Estimates, from a fitted model

# ML-estimated band gap [eV]; ML-estimated highest optical phonon frequency [cm-1]; ML-estimated enthalpy of formation [eV/atom]; ML-estimated mean atomic volume [Å³]
R-3m KBTe2 = 2.0 832 -0.39 32
BaBeSe₄Ti = 1.7 534 -1.47 26
AlI₃O₃ = 2.1 884 -1.32 25
ErNaP₂S₆ = 2.7 579 -1.08 22
Ag₂GeO₃ = 2.0 793 -1.01 14.3
Se₄Y₂Zn = 1.8 245 -1.76 26
Na₂Te₂ = 1.1 191 -0.80 32
GeLi₂Se₄Sr = 2.5 376 -1.28 24
KMg₄P₃ = 1.9 355 -0.81 23
CuHgIO = 2.1 564 -0.48 23
BaFeMgO₅Sm = 2.2 707 -2.92 13.3
R32 AuCl₂KO₃Zn₂ = 3.2 721 -1.33 21
Fm-3m Ni0.97Cu0.03O = 3.6 429 -1.24 9.1
GaRbTe₂ = 1.7 226 -0.83 35
GeP₂ = 1.5 427 -0.11 18.5
SrZn₀.₄Ca₀.₆SO = 3.8 535 -2.51 19.5